Surrogate-model predictions

Within estimated r²SCAN+rVV10, the Na(111)/Mg$_{4}$Nb$_{2}$O$_{9}$(0001) interface (remark: this method failed a lab check: work of separation) is found to have a W$_{sep}$ of 0.9 J m⁻². Within estimated r²SCAN+rVV10, Pmmn Cu3Ge(100) on P4/mmm TaRu(110) is found to have a W$_{sep}$ of 3.59 J m⁻². Within estimated r²SCAN+rVV10, the Ru(0001)/SiO$_{2}$(001) [I$\bar{4}$2d] interface (remark: this method failed a lab check: work of separation) is found to have a W$_{sep}$ of 1.77 J m⁻². the LaRu$_{2}$(111)/monoclinic MoO$_{2}$(100) interface was studied in estimated r²SCAN+rVV10, where its W$_{sep}$ equals 2.1 J m⁻². P4/mmm MnPt(101) on Fd-3m ZrW2(111) was studied in estimated r²SCAN+rVV10, where its W$_{sep}$ equals 4.56 J m⁻². Within estimated r²SCAN+rVV10, P63/mmc Ti2AlC(0001) on P42/nmc HfO2(101) (remark: this method failed a lab check: work of separation) is found to have a W$_{sep}$ of 2.5 J m⁻². Pm-3m AuZn(110) on R-3m As(0001) was studied in estimated r²SCAN+rVV10, where its W$_{sep}$ equals 0.82 J m⁻². Al(001) on Ni$_{2}$Si(100) was studied in estimated r²SCAN+rVV10 (remark: this method has passed no lab check, and failed one on pairs that react), where its W$_{sep}$ equals 3.1 J m⁻².